Formula & Functional & Unrelaxed work of separation [J/m²] \\
\hline
ML MoSSe (S side down) supported on ZrSiSe & ML-r2SCAN+rVV10 & 0.30 \\
ML SnSe supported on Ni(100) & ML-r2SCAN+rVV10 & 2.90 \\
ML GaSe supported on Ta2Se & ML-r2SCAN+rVV10 & 0.28 \\
ML MoSe2 supported on ZrSiS & ML-r2SCAN+rVV10 & 0.30 \\